# Machine-learning estimates (not first-principles results)

Task: estimate the ML-r2SCAN result for La$_2$ZnIn$_4$Sn$_3$ (P$\bar{4}$m2).
Answer: ρλ product along the best axis 18.8 ×10⁻¹⁶ Ω m²

Q: What does ML-r2SCAN give for Sc$_4$Al$_2$Tl (Cc)?
A: The ρλ product along the best axis is 30.1 ×10⁻¹⁶ Ω m².

Q: What does ML-r2SCAN give for YNi$_4$P$_2$ (P4$_2$/mnm)?
A: The ρλ product along the best axis is 11.8 ×10⁻¹⁶ Ω m².

Q: What does ML-r2SCAN give for TmNiZn$_2$ (P3m1)?
A: The ρλ product along the best axis is 10.4 ×10⁻¹⁶ Ω m².

Task: estimate the ML-r2SCAN result for Mn$_6$Ge$_5$N$_2$ (Pmmn).
Answer: ρλ product along the best axis 19.7 ×10⁻¹⁶ Ω m²

Task: estimate the ML-r2SCAN result for Y4MnIn6Co7Pt4 (P63/mmc).
Answer: ρλ product along the best axis 19.7 ×10⁻¹⁶ Ω m²

Task: estimate the ML-r²SCAN+rVV10 result for La2SiSb (Cmcm).
Answer: ρλ product along the best axis 26.2 ×10⁻¹⁶ Ω m²

Task: estimate the ML-r²SCAN+rVV10 result for Ti3YTe (P21/m).
Answer: ρλ product along the best axis 28.5 ×10⁻¹⁶ Ω m²

Q: What does ML-r2SCAN give for Ba2Cu3ZnSi4 (I4/mmm)?
A: The ρλ product along the best axis is 12.4 ×10⁻¹⁶ Ω m².

Q: What does ML-r²SCAN+rVV10 give for ScNi$_2$Bi$_2$ (C2/m)?
A: The ρλ product along the best axis is 13.6 ×10⁻¹⁶ Ω m².

Q: What does ML-r2SCAN give for In$_3$Ni$_2$IrGa$_3$ (P$\bar{6}$2m)?
A: The ρλ product along the best axis is 12.9 ×10⁻¹⁶ Ω m².

Q: What does ML-r2SCAN give for Nb$_2$AsRu$_9$ (P4/mmm)?
A: The ρλ product along the best axis is 7.1 ×10⁻¹⁶ Ω m².